Compound & Space group & Case & Theory & Remark & Result \\
\hline
Mo3Ba4O10 & Cmce & (010) face, from the bulk band edges & ML-HSE06 & - & VBM depth below vacuum 2.2 eV \\
LaFeZr2Sb2 & I-42d & - & ML-HSE06 & - & estimated bandgap energy 0.0 eV \\
GaSb–In0.4375Al0.5625As0.1875Sb0.8125 heterointerface, (001) orientation, at the in-plane lattice constant of In0.875Al0.125As & - & - & ML-HSE06+SOC & this method failed a lab check & CBM of the second layer relative to the first layer 0.2 eV \\
La2Ni4SbSn3 & P-4m2 & (112) face & ML-r²SCAN & - & electron work function 3.9 eV \\
amorphous Ge60Zn23P17 oxide & - & - & ML-r2SCAN with HSE06's shift & a learned potential made the glass; this method failed a lab check & estimated Tauc optical gap 4.4 eV \\
a-HfO2 covered by crystalline Hf3Al, with 2 O/nm² at the interface & - & - & ML-r²SCAN & a learned potential made the glass & unrelaxed work of adhesion 3.8 J m-2 \\
Cu2Zr4N & Fd-3m & (111) face & an ML model of the study of adsorption in HSE06+D4 (starting from r2SCAN's structures) & - & ΔE_ads(CO) at the HSE06-D4 level -3.8 eV \\
NaCoCl3 & R-3c & (10-10) surface, from the bulk band edges & ML-HSE06 & - & VBM depth below vacuum 7.7 eV \\